Machine-learning estimates, not calculations

rhombohedral PdCoO₂(011̄2) grown on L12 NbIr₃(110) was studied in ML-estimated r2SCAN+rVV10, where its W_sep equals 3.23 J/m².
Within ML-estimated r2SCAN+rVV10, Fm-3m SnF3(100) on Pm-3m KMnF3(100) is found to have a W_sep of 0.64 J/m².
rhombohedral LaCuO₃(011̄2) grown on tetragonal ZrH₂(101) was studied in ML-estimated r2SCAN+rVV10, where its W_sep equals 6.18 J/m².
Within ML-estimated r2SCAN+rVV10, Fm-3m VN(100) on P4mm PbTiO3(210) (remark: this method failed a lab check: work of separation) is found to have a W_sep of 1.44 J/m².